ML-r2SCAN with HSE06 band edges predicts that Ti5Si3 on β-Ga2O3(100) (remark: this method failed a lab check) has an n-type Schottky barrier of 0.14 eV.

ML-r2SCAN+rVV10 predicts that C15H16N2O2 [P-1, no. 2] has an estimated VBM–CBM gap of 2.82 eV.